Surrogate-model predictions for possibly hypothetical materials (not calculations):

We ran ML-r²SCAN on the amorphous Al2O3/largely disordered BaW interface, with 2 O/nm² at the interface (remark: a learned potential made the glass) and found that its work per unit area to separate the interface without relaxation is 2.52 J/m2.
When the amorphous ZrO2/Ru3Tl interface is calculated with ML-r²SCAN (remark: a learned potential made the glass), the work per unit area to separate the interface without relaxation is 0.57 J/m2.
We ran ML-r²SCAN on the amorphous Al2O3/crystalline Ta3MoC4 interface (remark: a learned potential made the glass) and found that its work per unit area to separate the interface without relaxation is 1.29 J/m2.
We ran ML-r²SCAN on the amorphous Al2O3/La3Si interface (remark: a learned potential made the glass) and found that its work per unit area to separate the interface without relaxation is 3.04 J/m2.
We ran ML-r²SCAN on PtNb on amorphous ZrO2 (remark: a learned potential made the glass) and found that its work per unit area to separate the interface without relaxation is 3.13 J/m2.
We ran ML-r²SCAN on the amorphous ZrO2/PdCa interface (remark: a learned potential made the glass) and found that its work per unit area to separate the interface without relaxation is 2.57 J/m2.
We ran ML-r²SCAN on the amorphous SiO2/crystalline Pt interface (remark: a learned potential made the glass) and found that its work per unit area to separate the interface without relaxation is 0.39 J/m2.
We ran ML-r²SCAN on crystalline Mo3HfN4 on amorphous SiO2 (remark: a learned potential made the glass) and found that its work per unit area to separate the interface without relaxation is 1.08 J/m2.
When the amorphous HfSiO4/crystalline MoC interface, with 7 O/nm² at the interface is calculated with ML-r²SCAN (remark: a learned potential made the glass), the work per unit area to separate the interface without relaxation is 1.42 J/m2.
When the amorphous HfO2/Pt3Ir interface, with 7 O/nm² at the interface is calculated with ML-r²SCAN (remark: a learned potential made the glass), the work per unit area to separate the interface without relaxation is 1.99 J/m2.
When the amorphous SiO2/LuSr interface is calculated with ML-r²SCAN (remark: a learned potential made the glass), the work per unit area to separate the interface without relaxation is 3.11 J/m2.
We ran ML-r²SCAN on the amorphous HfSiO4/Ga3Cu interface (remark: a learned potential made the glass) and found that its work per unit area to separate the interface without relaxation is 0.37 J/m2.
We ran ML-r²SCAN on the amorphous SiO2/La3Bi interface (remark: a learned potential made the glass) and found that its work per unit area to separate the interface without relaxation is 2.36 J/m2.
When Nb3La on amorphous ZrO2 is calculated with ML-r²SCAN (remark: a learned potential made the glass), the work per unit area to separate the interface without relaxation is 3.05 J/m2.
When YRe on amorphous SiO2 is calculated with ML-r²SCAN (remark: a learned potential made the glass), the work per unit area to separate the interface without relaxation is 2.53 J/m2.
When the amorphous Al2O3/MoRe interface is calculated with ML-r²SCAN (remark: a learned potential made the glass), the work per unit area to separate the interface without relaxation is 2.38 J/m2.
When the amorphous Al2O3/Ru3Nb interface is calculated with ML-r²SCAN (remark: a learned potential made the glass), the work per unit area to separate the interface without relaxation is 2.00 J/m2.
We ran ML-r²SCAN on AlSr on amorphous Al2O3 (remark: a learned potential made the glass) and found that its work per unit area to separate the interface without relaxation is 1.93 J/m2.
When the amorphous HfSiO4/crystalline ZrTiN2 interface is calculated with ML-r²SCAN (remark: a learned potential made the glass), the work per unit area to separate the interface without relaxation is 1.35 J/m2.
We ran ML-r²SCAN on the amorphous Al2O3/Rh3Fe interface (remark: a learned potential made the glass) and found that its work per unit area to separate the interface without relaxation is 1.42 J/m2.
When the amorphous HfO2/MoRu interface is calculated with ML-r²SCAN (remark: a learned potential made the glass), the work per unit area to separate the interface without relaxation is 2.53 J/m2.
We ran ML-r²SCAN on the amorphous ZrO2/crystalline Zr3HfN4 interface, with 2 O/nm² at the interface (remark: a learned potential made the glass) and found that its work per unit area to separate the interface without relaxation is 4.36 J/m2.
When the amorphous ZrO2/largely disordered Pt3Y interface, with 7 O/nm² at the interface is calculated with ML-r²SCAN (remark: a learned potential made the glass), the work per unit area to separate the interface without relaxation is 3.68 J/m2.
We ran ML-r²SCAN on the amorphous HfO2/Ir3Rh interface (remark: a learned potential made the glass) and found that its work per unit area to separate the interface without relaxation is 1.81 J/m2.
When the amorphous ZrO2/crystalline NbPd interface is calculated with ML-r²SCAN (remark: a learned potential made the glass), the work per unit area to separate the interface without relaxation is 3.11 J/m2.
When the amorphous Al2O3/crystalline Zr3WC4 interface is calculated with ML-r²SCAN (remark: a learned potential made the glass), the work per unit area to separate the interface without relaxation is 1.38 J/m2.
When the amorphous ZrO2/Re3Sb interface, with 7 O/nm² at the interface is calculated with ML-r²SCAN (remark: a learned potential made the glass), the work per unit area to separate the interface without relaxation is 1.83 J/m2.
We ran ML-r²SCAN on the amorphous ZrO2/TaN interface (remark: a learned potential made the glass) and found that its work per unit area to separate the interface without relaxation is 3.02 J/m2.
When the amorphous ZrO2/Zn3Mo interface is calculated with ML-r²SCAN (remark: a learned potential made the glass), the work per unit area to separate the interface without relaxation is 1.05 J/m2.
We ran ML-r²SCAN on the amorphous HfO2/GaPt interface (remark: a learned potential made the glass) and found that its work per unit area to separate the interface without relaxation is 1.25 J/m2.
We ran ML-r²SCAN on the amorphous SiO2/Co3W interface (remark: a learned potential made the glass) and found that its work per unit area to separate the interface without relaxation is 1.08 J/m2.
We ran ML-r²SCAN on largely disordered Ca on amorphous Al2O3 with 2 O/nm² between them (remark: a learned potential made the glass) and found that its work per unit area to separate the interface without relaxation is 3.14 J/m2.